Machine-learning estimates, not calculations

surrogate r²SCAN+rVV10 gives a film of α-W(110) on hexagonal NbN(10-10) a work of separation of 3.73 J/m2.

surrogate r²SCAN+rVV10 gives a film of CaCN2(01-12) on Ca3GeO(121) a work of separation of 0.89 J/m2.

surrogate r²SCAN+rVV10 predicts that P4/mbm V3B2(110) on R-3m Al4C3(0001) (remark: this method failed a lab check: work of separation) has a work of separation of 2.76 J/m2.

surrogate r²SCAN+rVV10 predicts that I4/mcm RbN3(112) on P21/c As2S3(010) has a work of separation of 0.26 J/m2.